All values below are estimates from a machine-learned model of what the named method would give, not calculations or measurements. Some random noise has been added.

For Si (Fd-3m) containing the Fe-on-Si substitution and Ge occupying one Si site as nearest neighbours, we find the ML-estimated HSE06 pair stabilization energy (energy saved by combining two neutral defects into a neutral complex) to be 0.48 eV.
Result for Cr occupying one Ge site in the first coordination shell of a single Ag interstitial in SiGe, ordered as zinc blende (the real alloy is random), ML-estimated HSE06 level, binding energy (separated minus paired, all defects neutral): 2.40 eV.
The ML-estimated r2SCAN value of the work of separation after relaxation for the Rh(111)/Hf-ended SrHfO3(101) (orthorhombic perovskite structure) junction incorporating 4.5e14 atoms/cm² of H (remark: not checked against measurements) is about 0.74 J/m2.
Using ML-estimated HSE06, we find that the neutral-interstitial binding energy for the defect in Si made by adding the W interstitial to a vacant site bordered by three In in substitutional positions is 1.91 eV.
When a defect pair in SiGe with Au at an interstitial site next to Pd at an interstitial site is treated with ML-estimated HSE06, the binding energy (cost of moving the two defects far apart, all species neutral) is 1.4 eV.
The entry for the nearest-neighbour configuration of the S interstitial and Mg at a site normally held by Sr in tetragonal SrTiO3 (remark: all defects neutral) records the ML-estimated HSE06 pairwise binding energy as 2.2 eV.
For Pd(001) on delafossite-type PtCoO2(11-20) with 8.1 C atoms per square nanometre trapped beneath the film (remark: not checked against measurements), the work of separation after relaxation at the ML-estimated r2SCAN level of theory is 1.6 J/m².
Property: work of separation; system: the Pb(111)/ruthenium diboride-type RuB2(110) interface after the addition of Cl at an areal density of 2.7 nm^-2 (remark: this method has passed no lab check, and failed one on pairs that react); ML-estimated r2SCAN+rVV10 value: 1.0 J/m2.
What does ML-estimated r2SCAN give for the relaxed work of adhesion of the Ni(001)/spinel-type MgGa2O4(001) stack with Cl at an areal density of 5.8 nm^-2 between the layers (remark: not checked against measurements)? 0.0 J/m².
The short answer is that the ML-estimated r2SCAN interfacial work of separation for the Cr(110)/NiGe(210) (MnP structure) interface with Ti at 7.0 atoms per nm² (remark: not checked against measurements) is 3.87 J/m².
Based on ML-estimated r2SCAN, the interface segregation energy (referenced to the dopant inside the semiconductor, negative if the best interface site attracts it) for a single S atom replacing Si at the buried interface of Au (fcc)-covered SiGe(110) (remark: an idealized interface) is estimated at about -2.45 eV.
We consider the Pd(001)/baddeleyite-type HfO2(111) junction incorporating F at a coverage of 1.00 ML (remark: not checked against measurements), for which the ML-estimated r2SCAN separation energy per unit area (after relaxation, impurity kept on the side that minimizes the energy) is about 1.1 J/m2.
Q: What is the ML-estimated r2SCAN segregation energy per atom (most stable interface position minus a position inside the semiconductor) for one S atom in an interstitial position where Zn meets Ge(001) (remark: an idealized interface)? A: -2.6 eV.
The interfacial work of separation obtained with ML-estimated r2SCAN+rVV10 for the interface between NiAl(110) and HfSi2(101) (C49 structure) containing an amount of C equivalent to 0.79 ML (remark: this method has passed no lab check, and failed one on pairs that react) is about 2.1 J/m².
For the binding energy (cost of moving the two defects far apart, all species neutral) for the Zr-on-Y substitution immediately neighbouring a vacant O site in Y2O3, the ML-estimated HSE06 value is 0.2 eV.
